Task: estimate the ML-r²SCAN+rVV10 result for InPa3O8 (space group R-3m) (remark: without LO-TO splitting).
Answer: top optical phonon 658 cm⁻¹